Task: estimate the ML-r2SCAN result for La2Pd3Si4Zn in P-4m2.
Answer: C13 98 GPa

Q: What does ML-r2SCAN give for Au2InPd8 in C2/m?
A: The C13 is 130 GPa.

Task: estimate the ML-r2SCAN result for InScZn2 in P4/mmm.
Answer: C13 56 GPa

Task: estimate the ML-r2SCAN result for Ca2N2NbO3Sr3 in C2/m.
Answer: C13 46 GPa

Q: What does ML-r2SCAN give for Sb2Y in P21/c?
A: The C13 is 38 GPa.

Q: What does ML-r2SCAN give for Ir2PdZr in P4/mmm?
A: The C13 is 194 GPa.

Q: What does ML-r2SCAN give for Ca2In8Al in P4/mmm?
A: The C13 is 35 GPa.

Task: estimate the ML-r2SCAN result for Pt7Si3Sm2 in P6/mmm.
Answer: C13 138 GPa

Task: estimate the ML-r2SCAN result for Hf2Co2InSb in I-42d.
Answer: C13 78 GPa

Task: estimate the ML-r2SCAN result for Hf3Rh20Sc2Zn3 in Cmm2.
Answer: C13 169 GPa

Q: What does ML-r²SCAN+rVV10 give for Sb5SeY6 in C2/m?
A: The C13 is 46 GPa.

Task: estimate the ML-r2SCAN result for Hf5N2 in C2/c.
Answer: C13 106 GPa

Task: estimate the ML-r²SCAN+rVV10 and r²SCAN result for AlMg2RbSe4 in I-42m.
Answer: C13 24 GPa

Q: What does ML-r2SCAN give for Yb3Ta5Nb2SiC6 in Pm?
A: The C13 is 102 GPa.

Q: What does ML-r²SCAN+rVV10 give for OS3Se3Sn6Te2 in C2/m?
A: The C13 is 18 GPa.

Task: estimate the ML-r2SCAN result for Cu2Re3S6Se3Si2 in P21.
Answer: C13 38 GPa

Task: estimate the ML-r²SCAN+rVV10 and r²SCAN result for In4S3Se3 in R3m.
Answer: C13 22 GPa

Q: What does ML-r2SCAN give for AgInO8Se2 in P-3m1?
A: The C13 is 33 GPa.

Q: What does ML-r2SCAN give for Hf3ZrPo2P2 in P3m1?
A: The C13 is 76 GPa.

Task: estimate the ML-r2SCAN result for In5Sc3Te5 in P-3m1.
Answer: C13 20 GPa

Task: estimate the ML-r²SCAN+rVV10 result for Fe9IrTe3Zn3 in Pm.
Answer: C13 45 GPa

Q: What does ML-r2SCAN give for HfRh2Si3 in P4mm?
A: The C13 is 146 GPa.

Q: What does ML-r2SCAN give for SmYbZr in I4/mmm?
A: The C13 is 30 GPa.

Q: What does ML-r2SCAN give for Hf3RhZn2 in P4/mmm?
A: The C13 is 125 GPa.